Estimates for ideal, clean interfaces

Calculations on Pb(001) on Al2O3(0001) (corundum structure) with estimated r2SCAN+rVV10 (remark: this method failed a lab check: a work of adhesion's change between two substrates) yield a W_sep of 0.5 J/m^2.

With estimated r2SCAN+rVV10, we obtain for Fm-3m Pt(110) on P63/mmc Ti(0001) a W_sep of 6.5 J/m^2.